Calculated results with some random noise added

approximate HSE06 hybrid DFT run on ordered Hf₀.₅Zr₀.₅O₂ (Pc, no. 7), Al_Zr-Ta_Hf pair, chemically ordered alloy (remark: some electrons of Al_Zr–Ta_Hf(-3) may be the host's own; some electrons of Al_Zr–Ta_Hf(-4) may be the host's own) finished: trap level Et − Ev (−3/−4) = 5.51 eV
approximate HSE06 hybrid DFT run on wurtzite AlN (P63mc), Li on Al's site next to S on N's site finished: trap level Et − Ev (0/−1) = 1.13 eV
approximate HSE06 hybrid DFT run on alpha-quartz SiO₂ (P3₂21, no. 154), Mg_Si-Naᵢ pair (remark: the host may rearrange around Mg_Si–Na_i(-3); Mg_Si–Na_i(-3) may not be converged; at or just beyond a band edge in HSE06) finished: trap level Et − Ev (−1/−3) = 7.83 eV
approximate HSE06 hybrid DFT run on h-BN, C_N defect finished: trap level Et − Ev (0/−1) = 2.41 eV